Surrogate-model predictions

With ML-predicted r2SCAN+rVV10, we obtain for Zr(0001) on a MgTiO3(0001) substrate (remark: this method failed a lab check: a work of adhesion's change between two substrates) a separation work of 1.9 J m-2.